Neural-network predictions for known or invented materials (not simulated directly).

At the ML-DFT-HSE06 level, Cd3K5Cl12 (P-62m) shows a predicted band gap of 0.0 eV.

At the ML-DFT-HSE06 level, Cs2Yb2NPt (P4mm) shows a predicted band gap of 0.2 eV.

According to ML-DD-RSH-CAM with spin-orbit coupling, TcZrTlKO6 (F-43m) has a predicted band gap of 2.0 eV.

According to ML-DFT-HSE06, CrLi6O5Br (I-4m2) has a predicted band gap of 2.3 eV.

According to ML-DFT-HSE06, PdRbCs3Te (Pmc21) has a predicted band gap of 1.7 eV.

According to ML-DFT-HSE06, Tl2Rb2Fr2O5 (C2/m) has a predicted band gap of 2.2 eV.

At the ML-G0W0 with spin-orbit coupling level, HfY2CaGeSe7 (P21) shows a predicted band gap of 1.8 eV.

At the ML-DFT-HSE06 level, AgLiS (Pmn21) shows a predicted band gap of 2.1 eV.